Q: What does ML-r²SCAN+rVV10 give for monoclinic La2In4S9 (space group P2_1/m)?
A: The cV(298 K) is 0.34 J/(g K).

Task: estimate the ML-r²SCAN result for triclinic Ca3LaB3O9 (space group P-1).
Answer: cV(298 K) 0.62 J/(g K)

Task: estimate the ML-r²SCAN result for orthorhombic SrTaO3 (space group Pnma).
Answer: cV(298 K) 0.32 J/(g K)

Task: estimate the ML-r²SCAN result for hexagonal YBe5 (space group P6/mmm).
Answer: cV(298 K) 0.78 J/(g K)

Q: What does ML-r²SCAN+U give for monoclinic Ba2Fe6O13 (space group C2/m)?
A: The cV(298 K) is 0.50 J/(g K).

Task: estimate the ML-r²SCAN+rVV10 result for triclinic In2AgSnAs2S2 (space group P-1).
Answer: cV(298 K) 0.28 J/(g K)

Task: estimate the ML-r²SCAN+rVV10 result for orthorhombic Ca6InGaSb6 (space group Cmce).
Answer: cV(298 K) 0.29 J/(g K)

Task: estimate the ML-r²SCAN+rVV10 result for tetragonal RuSbAs2 (space group I-42d).
Answer: cV(298 K) 0.25 J/(g K)

Task: estimate the ML-r²SCAN result for triclinic Al3Y5Te12 (space group P-1).
Answer: cV(298 K) 0.23 J/(g K)

Q: What does ML-r²SCAN give for cubic HfFeCo5 (space group Fm-3m)?
A: The cV(298 K) is 0.30 J/(g K).

Task: estimate the ML-r²SCAN result for monoclinic Cs2RuBi2O6 (space group C2/c).
Answer: cV(298 K) 0.26 J/(g K)

Task: estimate the ML-r²SCAN result for trigonal SrGa2C2 (space group P-3m1).
Answer: cV(298 K) 0.40 J/(g K)

Task: estimate the ML-r²SCAN result for orthorhombic Ta4AlC2 (space group Cmcm).
Answer: cV(298 K) 0.18 J/(g K)

Task: estimate the ML-r²SCAN result for monoclinic calcium heptafluorotantalate (CaTaF7) (space group P2_1/m).
Answer: cV(298 K) 0.52 J/(g K)

Q: What does ML-r²SCAN+rVV10 give for hexagonal C6O3N6 (space group P6_3/m)?
A: The cV(298 K) is 1.0 J/(g K).

Task: estimate the ML-r²SCAN+U result for tetragonal RbBa2Al2F11 (space group I4/mmm).
Answer: cV(298 K) 0.53 J/(g K)

Q: What does ML-r²SCAN give for Sr2SiO4 (space group Pnma)?
A: The cV(298 K) is 0.48 J/(g K).

Task: estimate the ML-r²SCAN+rVV10 result for monoclinic ZnGeSbAs (space group Cc).
Answer: cV(298 K) 0.28 J/(g K)

Task: estimate the ML-r²SCAN+rVV10 result for rhombohedral CsSb6I3 (space group R-3c).
Answer: cV(298 K) 0.20 J/(g K)

Q: What does ML-r²SCAN give for rhombohedral Fe2MgGeO6 (space group R-3)?
A: The cV(298 K) is 0.61 J/(g K).

Task: estimate the ML-r²SCAN+U result for rhombohedral FeRhO3 (space group R-3).
Answer: cV(298 K) 0.45 J/(g K)

Task: estimate the ML-r²SCAN result for tetragonal BaRh2Ge2 (space group I4/mmm).
Answer: cV(298 K) 0.24 J/(g K)

Q: What does ML-r²SCAN give for monoclinic Zr3Ni3Bi4 (space group P2_1/m)?
A: The cV(298 K) is 0.19 J/(g K).

Task: estimate the ML-r²SCAN+rVV10 result for monoclinic Na2(OH)3At (space group P2_1/m).
Answer: cV(298 K) 0.50 J/(g K)